Formula, Symmetry, Case, Functional, Remark, Result
ScSbS3, "P2_1/m, No. 11", 300 K, ML-r2SCAN+rVV10, -, lattice thermal conductivity κl in the absence of isotopic disorder 5.2 W m⁻¹ K⁻¹
GaP3N6, "P1, No. 1", P-on-N antisite, ML-DFT-HSE06, further charges may be stable, (+/0) CTL above the VBM 1.13 eV
Yb2CO5, "C2/c, No. 15", 300 K, ML-DFT-r2SCAN, -, lattice thermal conductivity κl in the absence of isotopic disorder 2.99 W m⁻¹ K⁻¹
Ca6SiO8, Fm-3m, at 300 K, ML-DFT-r2SCAN, -, lattice thermal conductivity κl in the absence of isotopic disorder 8.0 W m⁻¹ K⁻¹
zirconium tin selenide (Zr3Sn2Se8), "C2/m, No. 12", Nb incorporated on the Zr sublattice, ML-DD-RSH-CAM, further charges may be stable, (+/0) CTL above the VBM 0.45 eV
glassy (Ta2O5)0.794(SiO2)0.131(La2O3)0.075, -, -, ML-DFT-r2SCAN, a learned potential made the glass, dielectric constant κ (static) 17.6
aluminum niobate (AlNbO4), "C2/m, No. 12", "(001) surface, from the bulk band edges", ML-DFT-HSE06, -, ionization potential (IP) 8.24 eV
barium indium vanadium oxide (Ba2InVO6), "Fm-3m, No. 225", -, ML-DFT-r2SCAN, without LO-TO splitting, highest optical phonon frequency at Γ 762 cm⁻¹
CFe2, "Cmce, No. 64", (110) surface, ML-r2SCAN+rVV10, -, E_surf 2.29 J/m²
scandium cobalt aluminum telluride (Sc3Co3Al2Te), "P-1, No. 2", -, ML-DFT-r2SCAN, -, heat of formation -0.49 eV atom⁻¹
interface of In0.4375Al0.5625As with In0.3125Ga0.6875As0.8125P0.1875 grown on GaAs(001), -, -, ML-HSE06 + spin-orbit coupling, this method failed a lab check, valence band offset ΔEv (positive if lower in In0.3125Ga0.6875As0.8125P0.1875) -0.19 eV
TaP4O4Cl5, P-1, -, ML-r2SCAN+rVV10, -, electron effective mass 11.7 m₀
Ir(111) on Sn-ended Zr2SnC(0001) (211 MAX structure), -, -, ML-r2SCAN+rVV10, this method failed a lab check, W_sep 3.62 J/m²
C12H12Hf2O3Te, P-1, -, ML-r2SCAN+rVV10, -, effective mass of a hole (m*h) 5.3 m₀
TaW2N2, R-3m, -, ML-DFT-r2SCAN, -, estimated electronic band gap 0.00 eV
interface of GaAs0.25Sb0.75 with In0.5625Al0.4375As0.5P0.1875Sb0.3125 grown on Hg0.5Mg0.5Se(110), -, -, ML-HSE06 + spin-orbit coupling, this method failed a lab check, conduction band offset ΔEc (positive if lower in GaAs0.25Sb0.75) 0.06 eV
amorphous Hf90Sc10 oxynitride with 42% N, -, -, ML-r2SCAN+rVV10, a learned potential made the glass, elastic modulus 163 GPa
Mn3ON, "R3c, No. 161", -, ML-DFT (LDA), -, shear modulus G 76 GPa
C4H8F2CoO2, "C2/c, No. 15", -, ML-r2SCAN+rVV10, -, heat of formation -0.73 eV atom⁻¹
scandium niobium carbide (ScNb5C6), "P4/mmm, No. 123", -, ML-DFT-r2SCAN, -, electron-phonon resistivity at 300 K 36.9 μΩ cm
Mg2IrAg3, R-3m, -, ML-DFT-r2SCAN, -, estimated electronic band gap 0.00 eV
Ru(11-20)/ML h-BN, -, -, ML-r2SCAN+rVV10, -, unrelaxed work of separation W_sep 1.19 J/m²
Sn2RhF4Br, P-4m2, -, ML-DFT-HSE06, -, estimated electronic band gap 2.44 eV
I4/mmm In(101)/Fm-3m SrCl2(111) stack, -, -, ML-r2SCAN+rVV10, this method failed a lab check, W_sep 0.27 J/m²